Rough figures, taken from calculations and perturbed at random

Calculations on the Be_Ga-O_N pair in wurtzite GaN with approximate HSE06 yield a neutral complex dissociation energy of 3.73 eV. Calculations on a single C atom replacing B with substitutional O on the N site as its nearest neighbour in zinc-blende BN with approximate HSE06 yield a binding energy (attraction positive) for C_B(+1) + O_N(+1) → C_B–O_N(+2) of -1.56 eV. With approximate HSE06, we obtain for a complex of one S atom in place of a host O atom and a vacancy on the Ga sublattice at nearest-neighbour separation in β-Ga2O3 (remark: S_O–v_Ga can rearrange into a lower defect; v_Ga can rearrange into a lower defect) a binding energy when E_F lies at the conduction band's bottom of 0.62 eV. With approximate HSE06, we obtain for Hf on the Y site beside Hf on the Y site in cubic Y2O3 a pair binding energy at total charge 0 of 0.61 eV. Calculations on O on N's site next to a vacancy of N in wurtzite AlN with approximate HSE06 yield a defect-pair binding energy for O_N(+1) + v_N(+1) → O_N–v_N(+2) of -0.02 eV. With approximate HSE06, we obtain for zinc substituting for silicon next to a chromium atom at an interstitial site in silicon a reaction energy gain for Zn_Si(-1) + Cr_i(+1) → Zn_Si–Cr_i(0) of 1.57 eV. With approximate HSE06, we obtain for Al on In's site next to Mg on In's site in bixbyite In2O3 in Ia-3 (remark: the host may rearrange around Al_In–Mg_In(+1)) a pair binding energy at total charge +1 of 0.21 eV. Calculations on a single B atom replacing C with B on the C sublattice as its nearest neighbour in 4H-SiC with approximate HSE06 yield a fixed-charge binding energy for B_C(0) + B_C(0) → B_C–B_C(0) of 0.49 eV. With approximate HSE06, we obtain for the first-neighbour pair formed by the Mg-on-C substitution and the C_i defect in diamond a binding energy (positive if they attract) (Mg_C(-2) + C_i(0) → Mg_C–C_i(-2)) of 2.64 eV. With approximate HSE06, we obtain for a missing oxygen atom beside a carbon atom occupying an oxygen site in α-quartz SiO2 in P3221 (remark: C_O–v_O(-1) has rearranged away from the named sites) a binding energy (attraction positive) for C_O(-1) + v_O(0) → C_O–v_O(-1) of 2.15 eV. With approximate HSE06, we obtain for the Hf_Al substitutional defect paired with Hf on the Al sublattice at nearest-neighbour distance in θ-Al2O3 a pair binding energy for a Fermi level at the valence band's top of -0.58 eV. Calculations on a complex of Sr replacing a Zr atom and a F_i interstitial in monoclinic ZrO2 with approximate HSE06 (remark: Sr_Zr–F_i(0) can rearrange into a lower defect; the host may rearrange around Sr_Zr–F_i(0); Sr_Zr–F_i can rearrange into a lower defect; the host may rearrange around Sr_Zr(0); the host may rearrange around F_i(0); F_i can rearrange into a lower defect) yield a charge-conserving binding energy for Sr_Zr(0) + F_i(0) → Sr_Zr–F_i(0) of 1.91 eV. With approximate HSE06, we obtain for Hf on In's site next to a vacancy of O in InGaZnO4 in P2/m (an ordered alloy) a binding energy (positive if they attract) (Fermi level at the valence band's top) of -0.25 eV. With approximate HSE06, we obtain for Ti occupying one Mg site as a nearest neighbour of a single Ga atom replacing Mg in B1 MgO an association energy for Ga_Mg(-1) + Ti_Mg(0) → Ga_Mg–Ti_Mg(-1) of 0.34 eV. Calculations on the S_As-Zn_Ga complex in In0.5Ga0.5As, with In and Ga in alternate (001) planes (the real alloy is mostly random) with approximate HSE06 yield an equilibrium binding energy at the valence band's top of -0.02 eV. Calculations on the P_Si-V_Ge complex in zinc-blende SiGe in F-43m (an ordered alloy) with approximate HSE06 (remark: P_Si–v_Ge(-1) can rearrange into a lower defect; P_Si(+1) can rearrange into a lower defect; v_Ge(-1) can rearrange into a lower defect) yield a binding energy (positive if they attract) (Fermi level at mid-gap) of 1.35 eV.